The numbers that follow are not calculations or measurements: all are machine-learned estimates of what the specified method would give. Some random noise has been added.

Surrogate r2SCAN puts the energy of segregation (dopant at the optimal interface site minus dopant in the semiconductor) for W5Si3 on Si(111) with substitutional Sb on the Si site at the interface (remark: an idealized interface) at -0.9 eV.
The predicted solute segregation energy (energy with the dopant at its preferred interface site less that with it in the semiconductor) for one Ta atom in an interstitial position at the plane of contact between V3B2 and Si(001) (remark: an idealized interface), using surrogate r2SCAN, is -2.3 eV.
For the Ga_Ge substitutional defect at the interface between Ca5Si3 and Ge(111) (remark: an idealized interface), surrogate r2SCAN gives the best-site segregation energy (interface minus semiconductor interior) as about -0.2 eV.
For reference, the surrogate r2SCAN bulk-to-interface segregation energy for an interstitial Ta atom in the interfacial region of YRh (relaxed from COD 2310893)/Si(001) (remark: an idealized interface) is -2.5 eV.
Our surrogate r2SCAN estimate of the best-site segregation energy (interface minus semiconductor interior) for Sb on a host lattice site at the buried interface of TaRh3-covered Si(110) (remark: an idealized interface) is -0.9 eV.
Within surrogate r2SCAN, the segregation energy (best interface site versus semiconductor bulk, negative values favour pile-up) for the Na interstitial at the interface that Ge(001) forms with GdSi (FeB type) (remark: an idealized interface) comes to -1.7 eV.
The predicted bulk-to-interface transfer energy (dopant energy at the best interface site minus that in the semiconductor) for Sc5Sn3 on Si(001) with N at a site normally held by Si at the interface (remark: an idealized interface), using surrogate r2SCAN, is about -3.4 eV.
Question: For a single Sc interstitial at the amorphous Hf0.5Zr0.5O1.45N0.36/Si(001) interface (remark: an idealized interface; a learned potential made the glass), what is the segregation energy (negative when the best interface site is more stable than a site inside the semiconductor) in surrogate r2SCAN? Answer: -4.6 eV.
We consider a single Hf interstitial at the interface of ErBi on Si(111) (remark: an idealized interface), for which the surrogate r2SCAN segregation energy per atom (most stable interface position minus a position inside the semiconductor) is -2.67 eV.
